Predictions of a model fitted to DFT for real and hypothetical materials:

ML-hybrid DFT (HSE06) run on MnSnF4 [C2221] finished: predicted electronic band gap = 4.5 eV
ML-hybrid DFT (HSE06) run on Ca7ZnGe16O40 [P1] finished: predicted electronic band gap = 4.6 eV
ML-hybrid DFT (HSE06) run on V2CoIrSi2 [Pm] finished: predicted electronic band gap = 1.2 eV
ML-hybrid DFT (HSE06) run on Zn3Cr2O8 [P4/mmm] finished: predicted electronic band gap = 2.0 eV
ML-hybrid DFT (HSE06) run on MnTaO4 [Pc] finished: predicted electronic band gap = 2.4 eV
ML-GW (G₀W₀@r2SCAN) run on Ti2COTe [I-4m2] finished: predicted electronic band gap = 0.3 eV
ML-hybrid DFT (HSE06) run on Ca3Zn2O5 [R-3m] finished: predicted electronic band gap = 4.2 eV
ML-HSE06+D3 run on Nd3AlBr3 [Pm-3m] (remark: 4f levels left out) finished: predicted electronic band gap = 0.0 eV
ML-hybrid DFT (HSE06) run on Pt5InSi [P4/mmm] finished: predicted electronic band gap = 0.0 eV
ML-hybrid DFT (HSE06) run on AlVO4 [C2/c] finished: predicted electronic band gap = 4.5 eV
ML-hybrid DFT (HSE06) run on NiAsO2 [P4212] finished: predicted electronic band gap = 2.5 eV
ML-hybrid DFT (HSE06) run on Ca4Al2Sb2S3 [C2/m] finished: predicted electronic band gap = 1.1 eV
ML-hybrid DFT (HSE06) run on Li3BaTh2O6 [C2/m] finished: predicted electronic band gap = 0.0 eV
ML-GW (G₀W₀@r2SCAN) run on Cs2KMg4Co3F24 [P4/nmm] finished: predicted electronic band gap = 3.3 eV
ML-hybrid DFT (HSE06) run on Sr3CoPa2O9 [P4/mmm] finished: predicted electronic band gap = 3.9 eV
ML-hybrid DFT (HSE06) run on RbMo(SO4)2 [P-3] finished: predicted electronic band gap = 4.3 eV
ML-hybrid DFT (HSE06) run on Sr2U2O7 [Fd-3m] finished: predicted electronic band gap = 3.0 eV
ML-hybrid DFT (HSE06) run on LaZrSe3 [Cmcm] finished: predicted electronic band gap = 0.0 eV
ML-hybrid DFT (HSE06) run on Sn2GeTeSe2 [P1] finished: predicted electronic band gap = 0.7 eV
ML-hybrid DFT (HSE06) run on Sr8As5H [I-4] finished: predicted electronic band gap = 2.0 eV
ML-hybrid DFT (HSE06) run on CuMnTeSe [R3m] finished: predicted electronic band gap = 0.0 eV
ML-hybrid DFT (HSE06) run on Ta2Pd3Se8 [Pbam] finished: predicted electronic band gap = 1.1 eV
ML-hybrid DFT (HSE06) run on FrKNaRhF6 [Fm-3m] finished: predicted electronic band gap = 4.6 eV
ML-hybrid DFT (HSE06) run on CsAg2Te2 [P4/nmm] finished: predicted electronic band gap = 0.0 eV
ML-hybrid DFT (HSE06) run on ZnSn5(PO4)6 [R3] finished: predicted electronic band gap = 4.8 eV
ML-hybrid DFT (HSE06) run on ZnAlSbTe [P-1] finished: predicted electronic band gap = 2.0 eV
ML-hybrid DFT (HSE06) run on V3N2 [R-3c] finished: predicted electronic band gap = 0.0 eV
ML-hybrid DFT (HSE06) run on Mn3Ge2Se2 [R-3m] finished: predicted electronic band gap = 0.0 eV
ML-hybrid DFT (HSE06) run on K4Zr3AlCo4F28 [Cmcm] finished: predicted electronic band gap = 4.2 eV
ML-GW (G₀W₀@r2SCAN) run on SrCu2O3 [Cmmm] finished: predicted electronic band gap = 2.2 eV
ML-hybrid DFT (HSE06) run on Rb2Mn3S4 [Ibam] finished: predicted electronic band gap = 3.5 eV
ML-hybrid DFT (HSE06) run on Ra2AcPtO6 [Fm-3m] finished: predicted electronic band gap = 0.0 eV